Machine-learning estimates, not calculations

Q: What does estimated r2SCAN+rVV10 give for CuAlS2(101) covered by HfSe2(0001)?
A: The ideal work of separation is 0.23 J/m^2.

Task: estimate the estimated r2SCAN+rVV10 result for CoAl(110) on CuAl2-structured Ta2B(101) (remark: this method has passed no lab check, and failed one on pairs that react).
Answer: ideal work of separation 4.26 J/m^2